Estimates for ideal, clean interfaces

formula & theory & remark & work of separation [J/m^2] \\
\hline
YGe3(010) on a Pt3Ge2(001) substrate & estimated r²SCAN+rVV10 & - & 2.43 \\
CoAl(110) on a cubic GaN(110) substrate & estimated r²SCAN+rVV10 & this method failed a lab check: work of separation & 2.22 \\
Im-3m V(100) on P6/mmm LaCu2(0001) & estimated r²SCAN+rVV10 & - & 3.69 \\
ScNi2(111) on a BaPd(010) substrate & estimated r²SCAN+rVV10 & - & 1.77 \\
P6/mmm YB2(11-20) on R-3m KDyS2(10-14) & estimated r²SCAN+rVV10 & this method failed a lab check: work of separation & 1.18 \\
P6/mmm YB2(11-20) on Pm-3m FeNi3(110) & estimated r²SCAN+rVV10 & - & 3.11 \\
baddeleyite-structured HfO2(111)/Ca(111) interface & estimated r²SCAN+rVV10 & this method failed a lab check: a work of adhesion's change between two substrates & 1.28 \\
PdGa(111) on a Nb(110) substrate & estimated r²SCAN+rVV10 & - & 3.63 \\
Fm-3m Co2MnGa(110) on R3m MoS2(0001) & estimated r²SCAN+rVV10 & this method failed a lab check: work of separation & 0.96 \\
bcc W(110) on a TlInS2(0001) substrate & estimated r²SCAN+rVV10 & this method failed a lab check: work of separation & 0.76 \\
ilmenite-type CaSnO3(01-12) on a SnF3(111) substrate & estimated r²SCAN+rVV10 & - & 1.16 \\
I4/mmm TaNi2(112) on Fm-3m PmPo(100) & estimated r²SCAN+rVV10 & - & 2.55 \\